Estimated by a model fitted to DFT

ML-r2SCAN+rVV10 run on Lu(0001) (P6_3/mmc)/CoPt(101) (P4/mmm) finished: interface separation energy = 4.3 J/m^2
ML-r2SCAN+rVV10 run on F-43m CdS(110) on F-43m NbFeSb(100) finished: interface separation energy = 1.5 J/m^2
ML-r2SCAN+rVV10 run on TaO2(100) (P4_2/mnm)/K(111) (Im-3m) finished: interface separation energy = 1 J/m^2
ML-r2SCAN+rVV10 run on PaN(100) (Fm-3m)/Re(0001) (P6_3/mmc) finished: interface separation energy = 3.5 J/m^2
ML-r2SCAN+rVV10 run on ZrB2(0001) (P6/mmm)/Ti3SiC2(0001) (P6_3/mmc) finished: interface separation energy = 8.7 J/m^2
ML-r2SCAN+rVV10 run on P6/mmm ScB2(11-20) on Cmce Bi2TeO6(010) (remark: this method failed a lab check: work of separation) finished: interface separation energy = 4.2 J/m^2
ML-r2SCAN+rVV10 run on Nb6C5(110) (C2/m)/Al(100) (Fm-3m) finished: interface separation energy = 3 J/m^2
ML-r2SCAN+rVV10 run on Cmc21 Sr2Nb2O7(010) on R-3m RbHoS2(10-14) finished: interface separation energy = 0.7 J/m^2